Estimates, from a fitted model

# ML-estimated melting point T_m [kelvins]
TbCsTe2 = 1600
SrCsH3 (#62) = 960
Cs3TbI6 = 990
Nd3AlS8Cu2 = 1400
TlCs = 710
EuRb3Br6 = 920
Y2W5O18 = 1500
CuGaP2Zr6 = 2000
strontium monobromide = 1200
Yb3RbF10 (#225) = 1400
calcium chloride iodide = 1000
Ag4CoS3 = 1100
La3SbCl14 = 770
Cd2K = 610
PtPdSi = 1500
La2Zn5As2WN10 = 1600
BaBr0.1Cl0.9F (#129) = 1300
MoInTe2 = 1200
Mg0.5Be0.5O = 2400
germanium monoxide = 1000
Ho2SrS4 (#62) = 2000
Sn3V2TaGd4 = 1700
PdTa = 2100
Rh4Cd2Ca = 1400